Output of a DFT surrogate for possibly hypothetical materials.

## TiRh2Cu [P4_2/mmc, no. 131]
ML-DFT (r2SCAN) results
lowest free-carrier plasma energy: 3.77 eV

## SrTa3In9 [C2/m, no. 12]
ML-DFT (r2SCAN) results
lowest free-carrier plasma energy: 2.56 eV

## Y4Hf3Rh2 [C2/m, no. 12]
ML-DFT (r2SCAN) results
lowest free-carrier plasma energy: 1.75 eV

## Zr2MnInP [P63/mmc]
ML-DFT (r2SCAN) results
lowest free-carrier plasma energy: 1.91 eV